Estimated by a model fitted to DFT

formula; space group; system; functional; migration barrier [eV]
4H-SiC; P63mc; vacancy-assisted diffusion of substitutional lithium on carbon sites, doubly negative; estimated r²SCAN; 4.42
AlAs; -; interstitial zinc diffusion, net charge 0; ML-r²SCAN; 0.8
monoclinic ZrO2; P21/c; interstitial gold diffusion, singly positive; ML-estimated HSE06; 2.29
bulk 2H-MoS2; P63/mmc; interstitial nickel diffusion, doubly positive; estimated r²SCAN; 1.09
ZnS; F-43m; Ti migration by the interstitial mechanism, zinc-blende, charge +4; ML-HSE06; 1.94
ZnSe; -; vacancy-assisted diffusion of substitutional lanthanum on zinc sites, singly negative; ML-estimated HSE06; 1.84
GaSb; -; vacancy-assisted diffusion of substitutional germanium on gallium sites, singly negative; ML-estimated r²SCAN; 1.63
zircon-type ZrSiO4; I41/amd; interstitial silver diffusion, net charge 0; ML-HSE06; 0.08
LiTaO3; R3c; Se migration by the vacancy mechanism, rhombohedral, on O's site, paired with a vacancy of O, charge +2; surrogate r²SCAN; 2.38
Si; Fd-3m; C migration by the interstitial mechanism, diamond-cubic, charge -2; ML-estimated r²SCAN; 0.66
cuprite Cu2O; Pn-3m; interstitial arsenic diffusion, net charge +5; ML-estimated HSE06; 1.39